Surrogate-model predictions

Crystal & Symmetry & System & Method & Result \\
\hline
diamond (C) & - & nearest-neighbour pair of an interstitial Li atom and one Sn atom in place of a host C atom & estimated HSE06 & binding energy (Fermi level at the conduction band's bottom) 2.39 eV \\
monoclinic HfO2 & - & O interstitial beside a Li interstitial & surrogate HSE06 & binding energy for Li_i(+1) + O_i(-2) → Li_i–O_i(-1) 0.98 eV \\
bixbyite In2O3 & - & F on the O site paired with Nb replacing an In atom & surrogate HSE06 & binding energy (positive if they attract) (Fermi level at the conduction band's bottom) -0.78 eV \\
h-BN & P63/mmc & nearest-neighbor pair of antimony at a boron site and chlorine replacing a nitrogen atom & ML-HSE06 & binding energy evaluated at the conduction band's bottom 3.19 eV \\
monoclinic ZrO2 & - & nearest-neighbour configuration of an extra Cr atom between lattice sites and Ta substituting for Zr & estimated HSE06 & pair binding energy (Ta_Zr(+1) + Cr_i(+3) → Ta_Zr–Cr_i(+4)) -0.46 eV \\
zinc-blende InP & - & 1NN complex of the In monovacancy with N on the P sublattice & estimated HSE06 & binding energy when E_F lies at the valence band's top 0.28 eV \\
wurtzite GaN & - & single In atom replacing Ga with Sn occupying one Ga site as its nearest neighbour & ML-estimated HSE06 & E_B (neutral) -0.02 eV \\
4H-CSi & P6_3mc & complex formed by an Al-for-Si substitution and a vanadium-for-C substitution & surrogate HSE06 hybrid DFT & binding energy (positive if they attract) (Al_Si(-1) + vanadium_C(+1) → Al_Si–vanadium_C(0)) 0.82 eV \\
SiGe, ordered as zinc blende (the real alloy is random) & - & vacancy on the Ge sublattice directly beside N substituting for Ge & surrogate HSE06 & binding energy associated with N_Ge(0) + v_Ge(-1) → N_Ge–v_Ge(-1) 1.15 eV \\
α-Al2O3 & - & Si replacing an Al atom beside S in place of one O atom & surrogate HSE06 & binding energy (positive if they attract) (S_O(0) + Si_Al(-2) → S_O–Si_Al(-2)) 1.01 eV \\
cubic CdTe & - & phosphorus substituting for tellurium next to a carbon interstitial & estimated HSE06 & association energy for P_Te(-1) + C_i(+2) → P_Te–C_i(+1) 1.7 eV \\
zincite (ZnO) & - & P on Zn's site next to interstitial Cl & ML-predicted HSE06 & charge-conserving binding energy for P_Zn(+1) + Cl_i(+1) → P_Zn–Cl_i(+2) 0.09 eV \\
rutile GeO2 & - & complex of F occupying one O site and the Y-on-Ge substitution at nearest-neighbour separation & ML-HSE06 & binding energy for F_O(+1) + Y_Ge(0) → F_O–Y_Ge(+1) 0.67 eV \\
fluorite CaF2 & - & interstitial Cr immediately neighbouring the Cu interstitial & ML-estimated HSE06 & energy lowering upon pairing, Cr_i(+3) + Cu_i(+2) → Cr_i–Cu_i(+5) -1.59 eV \\
crystalline InGaZnO4, with Ga and Zn ordered in rows & - & Na_Zn-P_Ga pair & ML-HSE06 & binding energy with the Fermi level at the valence band's top 0.4 eV \\
α-SnO & P4/nmm & As on O's site next to In on Sn's site & ML-predicted HSE06 & binding energy (positive if they attract) (As_O(-1) + In_Sn(-1) → As_O–In_Sn(-2)) -0.29 eV \\
cubic Sc2O3 & Ia-3 & S occupying one O site next to an empty Sc lattice site & ML-predicted HSE06 & binding energy (positive if they attract) (S_O(+2) + v_Sc(+1) → S_O–v_Sc(+3)) 6.38 eV \\
beta-Si3N4 & - & H at an interstitial site directly beside one Mn atom in place of a host Si atom & surrogate HSE06 & reaction energy gain for Mn_Si(-1) + H_i(+1) → Mn_Si–H_i(0) 1.33 eV \\
Hf0.5Zr0.5O2 in hafnia's polar orthorhombic form, with Hf and Zr in alternate (001) planes & - & Br on O's site next to Si on O's site & ML-estimated HSE06 & binding energy with the Fermi level at mid-gap 0.38 eV \\
sinoite (Si2N2O) & - & S occupying one N site in the first coordination shell of S substituting for O & ML-predicted HSE06 & binding energy (positive if they attract) (between neutral defects) 0.31 eV \\
β-Ga2O3 & - & N on O's site next to Te on O's site & surrogate HSE06 & binding energy of the complex formed via N_O(+3) + Te_O(+2) → N_O–Te_O(+5) 0.06 eV \\
zinc-blende GaAs & F-43m & substitutional Ge on the Ga site paired with a single N atom replacing As at nearest-neighbour distance & surrogate HSE06 & neutral binding energy 0.06 eV \\
hafnon, HfSiO4 & - & Se_O-Hf_i pair & surrogate HSE06 & binding energy (positive if they attract) (Se_O(0) + Hf_i(+3) → Se_O–Hf_i(+3)) 0.68 eV \\
bixbyite Y2O3 & - & Hf_Y substitutional defect adjacent to the C_Y substitutional defect & surrogate HSE06 & binding energy for E_F pinned at the conduction band's bottom 1.35 eV \\